We used a machine-learned model to estimate what the named method would give for every value below; these are not calculations or measurements. Some random noise has been added.

According to estimated HSE06, the total binding energy (fully separated minus clustered, neutral charge states throughout) for the SbAlV complex in germanium equals 2.4 eV.
The interstitial trapping energy (energy before capture minus energy after, neutral charge states throughout) that estimated HSE06 assigns to interstitial Au bound to a vacancy whose nearest neighbours include two Zn in germanium is about 4.0 eV.
For a single Pt atom replacing Ge in the first coordination shell of a vacant Ge site in SiGe, ordered as zinc blende (the real alloy is random), the pair dissociation energy (energy needed to split the neutral pair into isolated neutral defects) expected from estimated HSE06 is about 2.1 eV.
Our estimated HSE06 estimate of the pair binding energy for SiGe, ordered as zinc blende (the real alloy is random) containing Nb substituting for Si and the Mn_i defect as nearest neighbours (remark: all defects neutral) is 1.5 eV.
